Estimates from a network trained on simulations for known or invented materials (not simulated directly):

## Cd2SnSe4 (Cmmm)
ML-r²SCAN results
vibrational free energy at 50 K: 20.5 meV atom⁻¹